Machine-learning estimates, not calculations

When diffusing Cu interstitials, q = 0 in polar orthorhombic HfO2 is calculated with estimated r2SCAN, the hopping barrier for long-range diffusion is 1.24 eV.